{"compound": "Li2Mg3Tl2SeS4", "space_group": "Fdd2, No. 43", "method": "ML-r²SCAN+rVV10", "largest gap in the vibrational density of states (VDOS) [cm^-1]": 19}
{"compound": "CaRh2", "space_group": "P31m, No. 157", "method": "ML-r²SCAN", "largest gap in the vibrational density of states (VDOS) [cm^-1]": 3}